Q: What does ML-r2SCAN give for Cu2Pd3Rh3Si8Y4 in P4/m, #83?
A: The plasma frequency is 3.74 eV.

Q: What does ML-r2SCAN give for InSn3Sr in Cmmm, #65?
A: The plasma frequency is 4.70 eV.